Machine-learning estimates, not calculations

compound	functional	interface separation energy [J m-2]
I4/mmm TaNi2 (001) on Pm-3n Mo3Si (100)	ML-estimated r2SCAN+rVV10	4.91